Estimated by a model fitted to DFT

formula & functional & work of interfacial separation [J/m²] \\
\hline
tetragonal Cu$_2$CdSiTe$_4$(001) on a cubic InP(100) substrate & ML-r2SCAN+rVV10 & 1.34 \\